Estimates for ideal, clean interfaces

surrogate r²SCAN+rVV10 predicts that a Ca(100) (Fm-3m)/Ir(110) (Fm-3m) junction has an ideal work of separation of 3.61 J/m².
surrogate r²SCAN+rVV10 gives a TiN(100) (Fm-3m)/LiH(100) (Fm-3m) junction (remark: this method failed a lab check: work of separation) an ideal work of separation of 0.47 J/m².
surrogate r²SCAN+rVV10 gives a PdSb2(100) (Pa-3)/WN(10-10) (P-6m2) junction an ideal work of separation of 0.87 J/m².
surrogate r²SCAN+rVV10 gives an YSi2(001) (I4_1/amd)/SrCaGe(001) (Pnma) junction (remark: this method failed a lab check: work of separation) an ideal work of separation of 1.33 J/m².
surrogate r²SCAN+rVV10 predicts that I41/a SrMoO4(001) on Cmc21 Cs2S3(010) has an ideal work of separation of 0.29 J/m².
surrogate r²SCAN+rVV10 predicts that a CoGe2(201) (Cmce)/HfMo2(110) (Fd-3m) junction has an ideal work of separation of 4.12 J/m².
surrogate r²SCAN+rVV10 predicts that Al3Sc(111)/K2NiF4-structured Sr2TiO4(001) (remark: this method failed a lab check: a work of adhesion's change between two substrates) has an ideal work of separation of 0.99 J/m².
surrogate r²SCAN+rVV10 gives I4/m Nb4N5(001) on Fm-3m Rh(100) an ideal work of separation of 3.44 J/m².
surrogate r²SCAN+rVV10 predicts that Ir(001)/Mo-terminated cubic perovskite-structured SrMoO3(001) (remark: this method has passed no lab check, and failed one on pairs that react) has an ideal work of separation of 3.17 J/m².
surrogate r²SCAN+rVV10 gives a Cu2S(101) (P4_32_12)/PbTiO3(100) (P4mm) junction an ideal work of separation of 0.58 J/m².
surrogate r²SCAN+rVV10 gives Fm-3m Yb(111) on P-6m2 NbN(10-11) an ideal work of separation of 2.24 J/m².
surrogate r²SCAN+rVV10 predicts that a Sb2AsS2(20-1) (C2/m)/La2TiO5(001) (Pnma) junction has an ideal work of separation of 0.73 J/m².
surrogate r²SCAN+rVV10 predicts that P3121 IrGe4(10-11) on R-3m PtCoO2(0001) has an ideal work of separation of 4.39 J/m².
surrogate r²SCAN+rVV10 predicts that a RhSi(110) (P2_13)/NaYS2(10-14) (R-3m) junction (remark: this method failed a lab check: work of separation) has an ideal work of separation of 0.75 J/m².
surrogate r²SCAN+rVV10 predicts that a V3Ge(100) (Pm-3n)/Ba3SnO(100) (Pm-3m) junction has an ideal work of separation of 1.77 J/m².
surrogate r²SCAN+rVV10 predicts that a LuS(100) (Fm-3m)/W(110) (Im-3m) junction has an ideal work of separation of 2.42 J/m².